Surrogate-model predictions

surrogate HSE06 gives a complex of a F_C substitution and interstitial Cl in 4H-SiC a binding energy (positive if they attract) (F_C(0) + Cl_i(-1) → F_C–Cl_i(-1)) of 2.75 eV.